# Estimates from a network trained on simulations for materials that may not exist (not first-principles results)

At the ML-r2SCAN level, Ca2Ta8TeC7 (space group P4/mbm) shows an unscreened Drude plasma frequency ħω_p of 2.94 eV.
At the ML-r2SCAN level, cubic Sr2Mg6Pd (space group Fm-3m) shows an unscreened Drude plasma frequency ħω_p of 4.59 eV.